Machine-learning estimates, not calculations

ML-r²SCAN predicts that V$_{\mathrm{O}}$-mediated Si$_{\mathrm{O}}$ diffusion in corundum aluminum oxide (q = +2) has a migration barrier of 3.04 eV.

ML-predicted HSE gives the F–P complex (F$_{\mathrm{O}}$–P$_{\mathrm{O}}$) in monoclinic hafnia (remark: shallow levels aren't counted) a trap level E$_{t}$ − E$_{v}$ (+2/0) of 2.26 eV.

estimated HSE gives a Te-for-O substitution paired with an interstitial vanadium atom in baddeleyite (zirconium dioxide) a pairing energy (Te$_{\mathrm{O}}^{0}$ + vanadium$_{\mathrm{i}}^{+1}$ → (Te$_{\mathrm{O}}$-vanadium$_{\mathrm{i}}$)$^{+1}$, positive if bound) of 0.6 eV.

surrogate HSE gives C on Si's site next to interstitial Si in diamond cubic Si [Fd-3m] (remark: shallow levels aren't counted) a trap depth E$_{c}$ − E$_{t}$ (+2/0) of 0.8 eV.

ML-HSE predicts that the F–Re complex (F$_{\mathrm{O}}$–Re$_{\mathrm{Ga}}$) in β-gallium(III) oxide has a pairing energy (Fermi level at the conduction band minimum, positive if bound) of 0.03 eV.

ML-estimated HSE gives the As–Hf complex (As$_{\mathrm{Si}}$–Hf$_{\mathrm{Si}}$) in alpha-quartz silica [P3$_{2}$21] a pairing energy (As$_{\mathrm{Si}}^{-1}$ + Hf$_{\mathrm{Si}}^{0}$ → (As$_{\mathrm{Si}}$-Hf$_{\mathrm{Si}}$)$^{-1}$, positive if bound) of 0.81 eV.

ML-estimated HSE predicts that the Ti–Cu complex (Ti$_{\mathrm{Si}}$–Cu$_{\mathrm{i}}$) in 4H-silicon carbide (remark: shallow levels aren't counted) has a trap level E$_{t}$ − E$_{v}$ (0/−1) of 2.67 eV.